Estimates for ideal, clean interfaces

At the ML-estimated r2SCAN+rVV10 level, TaIr3(100) on a Gd2BiO2(001) substrate shows a work of separation of 4.06 J m-2.
According to ML-estimated r2SCAN+rVV10, RhTe(10-10) on a LaCuOSe(100) substrate (remark: this method failed a lab check: work of separation) has a work of separation of 0.6 J m-2.
At the ML-estimated r2SCAN+rVV10 level, I-4 Ti3Ge(101) on R-3m B13C2(01-12) shows a work of separation of 4.6 J m-2.
According to ML-estimated r2SCAN+rVV10, Pnma BaCu2Se2(001) on R-3m RbTmO2(10-14) has a work of separation of 0.93 J m-2.
According to ML-estimated r2SCAN+rVV10, Pm-3m ScPt(111) on P63/mmc BN(0001) (remark: this method failed a lab check: work of separation) has a work of separation of 0.52 J m-2.
According to ML-estimated r2SCAN+rVV10, Pm-3m YZn(100) on Fm-3m PbS(100) (remark: this method failed a lab check: work of separation) has a work of separation of 2.68 J m-2.
According to ML-estimated r2SCAN+rVV10, P63/mmc VP(10-10) on Fm-3m NbC(100) has a work of separation of 2.32 J m-2.
At the ML-estimated r2SCAN+rVV10 level, hexagonal GaN(11-20) on a cubic C(110) substrate shows a work of separation of 2.63 J m-2.
According to ML-estimated r2SCAN+rVV10, Cr(100) on a NaI(100) substrate (remark: this method failed a lab check: work of separation) has a work of separation of 0.38 J m-2.
At the ML-estimated r2SCAN+rVV10 level, P6/mmm HfB2(10-11) on P63/mmc Ta2GaC(0001) shows a work of separation of 4.74 J m-2.
According to ML-estimated r2SCAN+rVV10, BaPd(010) on a PrHg(110) substrate has a work of separation of 1.03 J m-2.
At the ML-estimated r2SCAN+rVV10 level, Na2O(111) on a rhombohedral MoS2(0001) substrate shows a work of separation of 0.37 J m-2.